Approximate values from a learned model

Calculations on rhombohedral AlIn$_{2}$CrO$_{6}$ in R3 with ML-r2SCAN+U yield a maximum phonon frequency of 703 cm-1.
With ML-r2SCAN+U, we obtain for orthorhombic vanadium oxydifluoride in Cmcm a maximum phonon frequency of 1027 cm-1.